Machine-learned estimates follow: all values approximate what the named method would give, and none is a calculation or measurement. Some random noise has been added.

Evaluating the interface segregation energy (lowest-energy interface site minus semiconductor bulk site) for ZrGe2 (C49) on Si (001) with a single Ru interstitial at the interface (remark: an idealized interface) with ML-predicted r²SCAN gives -2.0 eV.
Estimated interface segregation energy for interstitial Mo at the interface of Hf5Si3 (Mn5Si3 type) on Si (111) (remark: an idealized interface) (ML-predicted r²SCAN): -3.2 eV.
Q: What is the ML-predicted r²SCAN interface segregation energy (lowest-energy interface site minus semiconductor bulk site) for an interface between K and SiGe (110) containing a single Ti interstitial (remark: an idealized interface)? A: -1.84 eV.
For one Ga atom in place of a host Ge atom sitting between the Ni2Si film and the Ge (111) surface (remark: an idealized interface), the segregation energy (energy change on moving the dopant from inside the semiconductor to its most stable interface site) at the ML-predicted r²SCAN level of theory is -0.5 eV.
For the F interstitial where Zr2Ag meets Si (001) (remark: an idealized interface), the interface segregation energy at the ML-predicted r²SCAN level of theory is about -2.18 eV.
For reference, the ML-predicted r²SCAN best-site segregation energy for an interstitial Hf atom where CaGe meets SiGe (001) (remark: an idealized interface) is -1.90 eV.
Using ML-predicted r²SCAN, we find that the interface segregation energy (lowest-energy interface site minus semiconductor bulk site) for the V3Ge/SiGe (001) heterointerface hosting an interstitial Ta atom (remark: an idealized interface) is -2.89 eV.
In the ML-predicted r²SCAN description of an extra Nb atom between lattice sites at the plane of contact between Pt7Cu (relaxed from COD 9017665) and Si (110) (remark: an idealized interface), the segregation energy (best interface site versus semiconductor bulk, negative values favour pile-up) is about -2.39 eV.
For the Ti2Ga3/Si (111) interface with substitutional Be on the Si site (remark: an idealized interface), the solute segregation energy (energy with the dopant at its preferred interface site less that with it in the semiconductor) expected from ML-predicted r²SCAN is -2.1 eV.
For reference, the ML-predicted r²SCAN bulk-to-interface transfer energy (dopant energy at the best interface site minus that in the semiconductor) for the Er/Si (001) heterointerface hosting In on a host lattice site (remark: an idealized interface) is about -1.6 eV.
As for the Sb-on-Si substitution at an interface site in the HfZn2/Si (110) stack (remark: an idealized interface), the bulk-to-interface segregation energy with ML-predicted r²SCAN comes out at about -1.3 eV.
For Mg on a host lattice site placed at the TaC (rock salt)-on-Si (001) interface (remark: an idealized interface), the ML-predicted r²SCAN segregation energy (final minus initial energy as the dopant leaves the semiconductor interior for the best interface site) is -3.45 eV.
ML-predicted r²SCAN puts the interfacial segregation energy (energy at the preferred interface site, taking the semiconductor interior as zero) for the Sb_Si substitutional defect at an interface site in the Zr5Ge3/Si (001) stack (remark: an idealized interface) at -0.94 eV.
ML-predicted r²SCAN predicts the segregation energy (negative when the best interface site is more stable than a site inside the semiconductor) for a single Na interstitial where YGe meets Si (001) (remark: an idealized interface) to be about -1.0 eV.
The short answer is that the ML-predicted r²SCAN segregation energy (energy change on moving the dopant from inside the semiconductor to its most stable interface site) for an extra Ru atom between lattice sites at the boundary between Si (110) and a film of Cu (fcc) (remark: an idealized interface) is -2.03 eV.
The predicted dopant segregation energy for one Pd atom in an interstitial position at the boundary between Ge (001) and a film of TaPd3 (relaxed from COD 1523443) (remark: an idealized interface), using ML-predicted r²SCAN, is about -1.66 eV.
